Surrogate-model predictions for materials that may not exist (not simulated directly).

ML-r2SCAN+rVV10 with HSE06 band edges run on Co2Si(101) deposited on ZnSe(100) (remark: this method failed a lab check) finished: electron barrier = 1.4 eV
ML-HSE06 run on trigonal Bi2Rb3Cl9 (P-3m1, No. 164), (0001) facet, from the bulk band edges finished: ionization energy = 6.8 eV
ML-HSE06+SOC run on Al0.25Ga0.75As0.25P0.75/ZnSTe (Te fraction 0.75) heterojunction on a (110) GaAs substrate (remark: this method failed a lab check) finished: hole barrier from the first layer into the second = -0.3 eV
ML-r2SCAN, quasi-harmonic to first order run on CeMgZr3N6 (P21/m) finished: mean linear thermal expansion at 300 K by r2SCAN = 9 10⁻⁶/K
ML-r2SCAN run on orthorhombic ZnLaSe3 (Pnma, No. 62) finished: bulk modulus = 60 GPa
ML-r2SCAN run on Zr31SiN32 (Pm-3m), (100) surface finished: surface energy = 1.4 J/m2
ML-HSE06 run on triclinic C6H5O4N3 (P-1, No. 2) finished: estimated band gap = 3.2 eV
an ML model of the study of adsorption in HSE06+D4 (starting from r2SCAN's structures) run on Ni14B7Te2Pt10 (Cmcm), (010) surface finished: adsorption energy of OH by HSE06+D4 = 1.1 eV